Pnma CaSc2O4(001) on F-43m AlAs(110)
functional: ML-r2SCAN+rVV10 with HSE06 band edges
valence offset (film less substrate): -2.77 eV

P42/nmc HfO2(100) on P63/mmc Mg3BN3(10-10)
functional: ML-r2SCAN+rVV10 with HSE06 band edges
valence offset (film less substrate): -2.17 eV